{"formula": "monoclinic H8N4RbY", "sg": "No. 15", "case": "(021) slab, from the bulk band edges", "xc": "ML-r2SCAN", "ionization energy [eV]": 4.2}
{"formula": "monoclinic Cs2N4O3", "sg": "No. 4", "case": "(20-1) slab, from the bulk band edges", "xc": "ML-r2SCAN", "ionization energy [eV]": 4.7}
{"formula": "SrIrRuO6", "sg": "P312", "case": "(10-11) surface, from the bulk band edges", "xc": "ML-r2SCAN+U", "ionization energy [eV]": 5.8}
{"formula": "triclinic BaN6O20P4", "sg": "No. 2", "case": "(001) slab, from the bulk band edges", "xc": "ML-HSE06", "ionization energy [eV]": 8.8}
{"formula": "trigonal As2CaCd2", "sg": "No. 164", "case": "(10-11) slab, from the bulk band edges", "xc": "ML-HSE06", "ionization energy [eV]": 4.1}
{"formula": "orthorhombic strontium sulphate", "sg": "No. 62", "case": "(101) slab, from the bulk band edges", "xc": "ML-r2SCAN", "ionization energy [eV]": 6.2}
{"formula": "triclinic EuHgLaO4", "sg": "No. 1", "case": "(010) slab, from the bulk band edges", "xc": "ML-r2SCAN", "ionization energy [eV]": 4.9}
{"formula": "wolframite-type zinc tungsten oxide", "case": "(111) slab, from the bulk band edges", "xc": "ML-r2SCAN", "ionization energy [eV]": 8.0}
{"formula": "orthorhombic FrOH·H2O", "sg": "No. 38", "case": "(013) slab, from the bulk band edges", "xc": "ML-r2SCAN", "ionization energy [eV]": 5.0}
{"formula": "orthorhombic indium(III) phosphate", "sg": "No. 63", "case": "(112) slab, from the bulk band edges", "xc": "ML-r2SCAN", "ionization energy [eV]": 8.4}
{"formula": "BaLa2Cu2O6", "sg": "I4/mmm", "case": "(001) surface, from the bulk band edges", "xc": "ML-HSE06", "ionization energy [eV]": 3.3}
{"formula": "rhombohedral F6GeMn", "sg": "No. 148", "case": "(01-12) slab, from the bulk band edges", "xc": "ML-r2SCAN+U", "ionization energy [eV]": 8.5}